Machine-learning estimates, not calculations

crystal & system & theory & binding energy (positive if they attract) (between neutral defects) [eV] \\
\hline
ferroelectric orthorhombic HfO$_2$ & bromine–bromine complex (Br$_\text{O}$–Br$_\text{O}$) & estimated hybrid DFT (HSE06) & 1 \\